Estimates for ideal, clean interfaces

ML-predicted r²SCAN+rVV10 run on Fm-3m Pt(111) on P42/ncm AuBr(001) (remark: this method failed a lab check: work of separation) finished: ideal work of separation = 0.65 J/m^2
ML-predicted r²SCAN+rVV10 run on P63/mmc Zr2N2S(0001) on P-3m1 CaZn2As2(0001) finished: ideal work of separation = 0.75 J/m^2
ML-predicted r²SCAN+rVV10 run on P6/mmm ScB2(11-20) on Cm ScAl3N4(010) [wurtzite (11-20)] (remark: this method failed a lab check: work of separation) finished: ideal work of separation = 2.74 J/m^2
ML-predicted r²SCAN+rVV10 run on P4_2/mnm TiO2(110) deposited on P3m1 CuScS2(11-20) finished: ideal work of separation = 1.22 J/m^2
ML-predicted r²SCAN+rVV10 run on P6_3/mmc Pt2B(10-10) deposited on Fm-3m NaBr(100) (remark: this method failed a lab check: work of separation) finished: ideal work of separation = 0.39 J/m^2
ML-predicted r²SCAN+rVV10 run on Fd-3m YIr2(100) deposited on F-43m SiGe(110) (remark: this method failed a lab check: work of separation) finished: ideal work of separation = 3.42 J/m^2
ML-predicted r²SCAN+rVV10 run on Pd(111)/α-cristobalite-type SiO2(001) stack (remark: this method failed a lab check: a work of adhesion's change between two substrates) finished: ideal work of separation = 1.7 J/m^2
ML-predicted r²SCAN+rVV10 run on Pm-3m Ti3AlC(111) deposited on Fm-3m VN(100) finished: ideal work of separation = 3.44 J/m^2